ML estimates.

[ML-r2SCAN+rVV10] BiP in R3m, #160: bulk modulus = 50.8 GPa
[ML-HSE06 + SOC] GaP0.0625As0.9375/In0.1875Al0.8125As0.5625Sb0.4375, coherently strained to (001)-oriented InP (remark: this method failed a lab check): electron barrier from the first layer into the second = 0.71 eV
[ML-r2SCAN+rVV10] Hf-terminated orthorhombic perovskite-structured SrHfO3 (010)/Tl (0001) interface (remark: this method failed a lab check): work of separation = 0.64 J/m²
[ML-r2SCAN+U] CoMnC2O6 in R-3, #148, temperature: 300 K: isotopically pure lattice thermal conductivity = 7.6 W/(m K)
[ML-PBEsol] BeLa2O4 in Pna21, #33: bulk modulus = 126 GPa
[ML-r2SCAN+rVV10] InKS2 in I4/mcm, #140: bulk modulus = 31.3 GPa
[ML-r2SCAN] Zr2Gd2O7 in P21/c, #14: predicted band gap = 4.29 eV
[ML-r2SCAN] Ba2Cu10Sb2Se7S3 in C2: hole mass = 1.24 m_e
[ML-PBEsol] Mg2ZrIr3 in P4/mmm: energy of formation = -0.58 eV per atom
[ML-r2SCAN+rVV10] 1L arsenene in contact with ZrTe2: unrelaxed work of separation = 0.24 J/m²
[ML-r2SCAN+rVV10] Fd-3m LaRu2(100) on Pnma YScO3(001), fit 2 (remark: this method failed a lab check): work of separation = 1.95 J/m²
[an ML model of a dielectric-dependent hybrid + SOC] SrZrO3/CaTi0.5Zr0.5O3, coherently strained to (001)-oriented KTaO3 (remark: this method failed a lab check): hole barrier from the first layer into the second = -0.28 eV
[ML-HSE06] amorphous (SiO2)0.86(TiO2)0.14 (remark: a learned potential made the glass): predicted gap with tail states = 5.32 eV
[ML-r2SCAN] Zn11ThTb in C2/m, #12 (remark: 4f levels left out): predicted band gap = 0.00 eV
[ML-r2SCAN+rVV10] amorphous (GeO2)0.62(BaO)0.38 (remark: a learned potential made the glass): Young's modulus = 50.3 GPa
[ML-BEEF-vdW, on RPBE's structures] TaAs in P-6m2, (11-23) surface: adsorption energy of H by BEEF-vdW = -0.86 eV